Estimates from a network trained on simulations for possibly hypothetical materials.

Crystal  Functional  Remark  Threshold voltage shift [V]
a-SiO2/(B,Ho)O_x/a-HfO2 (B:Ho = 50:50 in the interlayer)  ML-r²SCAN  a learned potential made the glass; this method failed a lab check; the HfO2 is largely crystalline  -0.237
amorphous SiO2/HfO2 with an oxide layer of Tl, at 10.9×10¹⁴ cations/cm²  ML-r²SCAN  a learned potential made the glass; this method failed a lab check; the HfO2 is largely crystalline  -1.157
a-SiO2/(Be,La)O_x/a-HfO2 (Be:La = 50:50 in the interlayer)  ML-r²SCAN  a learned potential made the glass; this method failed a lab check; the HfO2 is largely crystalline  -0.354
a-SiO2/(Ti,Al)O_x/a-HfO2 (Ti:Al = 75:25 in the interlayer)  ML-r²SCAN  a learned potential made the glass; this method failed a lab check; the HfO2 is largely crystalline  0.006
amorphous SiO2/HfO2 interface with 10.9×10¹⁴ cations per cm² (50% Po, 50% Ce) added as an oxide layer  ML-r²SCAN  a learned potential made the glass; this method failed a lab check; the HfO2 is largely crystalline  -0.716
a-SiO2/(Tc,Ti)O_x/a-HfO2 (Tc:Ti = 50:50 in the interlayer)  ML-r²SCAN  a learned potential made the glass; this method failed a lab check; the HfO2 is largely crystalline  -0.215
amorphous SiO2/HfO2 with an oxide layer of 50% Gd and 50% Sm, at 3.6×10¹⁴ cations/cm²  ML-r²SCAN  a learned potential made the glass; this method failed a lab check; the HfO2 is largely crystalline  -0.475
amorphous SiO2/HfO2 with an oxide layer of 75% Dy and 25% Ti  ML-r²SCAN  a learned potential made the glass; this method failed a lab check; the HfO2 is largely crystalline  -0.279
amorphous SiO2/HfO2 interface with 10.9×10¹⁴ cations per cm² (50% Ag, 50% La) added as an oxide layer  ML-r²SCAN  a learned potential made the glass; this method failed a lab check; the HfO2 is largely crystalline  -0.872
amorphous SiO2/HfO2 with an oxide layer of 75% P and 25% Tc  ML-r²SCAN  a learned potential made the glass; this method failed a lab check; the HfO2 is largely crystalline  -0.459
a-SiO2/(Al,Gd)O_x/a-HfO2 (Al:Gd = 75:25 in the interlayer)  ML-r²SCAN  a learned potential made the glass; this method failed a lab check; the HfO2 is largely crystalline  -0.046
a-SiO2/(Ga,Ge)O_x/a-HfO2 (Ga:Ge = 50:50 in the interlayer)  ML-r²SCAN  a learned potential made the glass; this method failed a lab check; the HfO2 is largely crystalline  0.069
a-SiO2/(Ca,Gd)O_x/a-HfO2 (Ca:Gd = 75:25 in the interlayer)  ML-r²SCAN  a learned potential made the glass; this method failed a lab check; the HfO2 is largely crystalline  -0.781
a-SiO2/(B,Ta)O_x/a-HfO2 (B:Ta = 75:25 in the interlayer)  ML-r²SCAN  a learned potential made the glass; this method failed a lab check; the HfO2 is largely crystalline  -0.218
a-SiO2/(Al,B)O_x/a-HfO2 (Al:B = 50:50 in the interlayer)  ML-r²SCAN  a learned potential made the glass; this method failed a lab check; the HfO2 is largely crystalline  0.027
a-SiO2/(Sc,Mg)O_x/a-HfO2 (Sc:Mg = 75:25 in the interlayer)  ML-r²SCAN  a learned potential made the glass; this method failed a lab check; the HfO2 is largely crystalline  -0.185
amorphous SiO2/HfO2 interface modified by a layer of tellurium oxide  ML-r²SCAN  a learned potential made the glass; this method failed a lab check; the HfO2 is largely crystalline  -0.913
a-SiO2/(Cs,U)O_x/a-HfO2 (Cs:U = 50:50 in the interlayer)  ML-r²SCAN  a learned potential made the glass; this method failed a lab check; the HfO2 is largely crystalline  -0.859
a-SiO2/(Zr,Ra)O_x/a-HfO2 (Zr:Ra = 75:25 in the interlayer)  ML-r²SCAN  a learned potential made the glass; this method failed a lab check; the HfO2 is largely crystalline  -0.493
a-SiO2/(Ge,Sr)O_x/a-HfO2 (Ge:Sr = 75:25 in the interlayer)  ML-r²SCAN  a learned potential made the glass; this method failed a lab check; the HfO2 is largely crystalline  -0.407
stack with Ce oxide between amorphous SiO2 and amorphous HfO2 at a coverage of 10.9×10¹⁴ cations/cm²  ML-r²SCAN  a learned potential made the glass; this method failed a lab check; the HfO2 is largely crystalline  -0.486
a-SiO2/(Cs,In)O_x/a-HfO2 (Cs:In = 75:25 in the interlayer)  ML-r²SCAN  a learned potential made the glass; this method failed a lab check; the HfO2 is largely crystalline  -1.819
a-SiO2/(Mg,Cs)O_x/a-HfO2 (Mg:Cs = 75:25 in the interlayer)  ML-r²SCAN  a learned potential made the glass; this method failed a lab check; the HfO2 is largely crystalline  -0.841
a-SiO2/(Ge,Y)O_x/a-HfO2 (Ge:Y = 75:25 in the interlayer)  ML-r²SCAN  a learned potential made the glass; this method failed a lab check; the HfO2 is largely crystalline  -0.118
a-SiO2/(Tl,Al)O_x/a-HfO2 (Tl:Al = 75:25 in the interlayer)  ML-r²SCAN  a learned potential made the glass; this method failed a lab check; the HfO2 is largely crystalline  -1.035
amorphous SiO2/HfO2 with an oxide layer of 75% Sc and 25% Zr  ML-r²SCAN  a learned potential made the glass; this method failed a lab check; the HfO2 is largely crystalline  -0.099
amorphous SiO2/HfO2 with an oxide layer of 75% Pm and 25% Mg  ML-r²SCAN  a learned potential made the glass; this method failed a lab check; the HfO2 is largely crystalline  -0.521
a-SiO2/(Yb,Be)O_x/a-HfO2 (Yb:Be = 75:25 in the interlayer)  ML-r²SCAN  a learned potential made the glass; this method failed a lab check; the HfO2 is largely crystalline  -0.227
a-SiO2/(La,Sr)O_x/a-HfO2 (La:Sr = 50:50 in the interlayer)  ML-r²SCAN  a learned potential made the glass; this method failed a lab check; the HfO2 is largely crystalline  -0.957
amorphous SiO2/HfO2 with an oxide layer of 75% Ho and 25% P  ML-r²SCAN  a learned potential made the glass; this method failed a lab check; the HfO2 is largely crystalline  -0.316
amorphous SiO2/HfO2 with an oxide layer of 50% Ba and 50% Tc  ML-r²SCAN  a learned potential made the glass; this method failed a lab check; the HfO2 is largely crystalline  -0.876
amorphous SiO2/HfO2 interface with 3.6×10¹⁴ cations per cm² (50% Y, 50% Ta) added as an oxide layer  ML-r²SCAN  a learned potential made the glass; this method failed a lab check; the HfO2 is largely crystalline  -0.194